Neural-network predictions (not calculations)

Ag4Ga3AlS8 (P1) by ML-r2SCAN (remark: without LO-TO splitting) -> top zone-centre optical mode 423 cm-1
ScTl3Te2O8 (No. 5) by ML-r2SCAN (remark: without LO-TO splitting) -> top zone-centre optical mode 743 cm-1
Cd2TeS (No. 115), N dopant on a S site (NS), in the growth limit that most favours this defect by ML-r²SCAN+rVV10 with HSE06 band edges (remark: further charges may be stable) -> midgap formation energy 2.9 eV
ZnSe (110) contacted by SrGe by ML-r2SCAN -> interfacial energy -1.3 J/m²
Ba6ZnAl (No. 123), (113) slab by ML-r2SCAN -> E_vac − EF 2.4 eV
monolayer h-BN on RuO2(110) by ML-r²SCAN+rVV10 -> unrelaxed W_sep 0.4 J/m²
Hf3Rh4Si4 (No. 71) by ML-HSE06 -> estimated VBM–CBM gap 0.0 eV
monolayer TiS3 on Al(111) by ML-r²SCAN+rVV10 with HSE06 band edges (remark: this method failed a lab check) -> Schottky barrier height for electrons 0.2 eV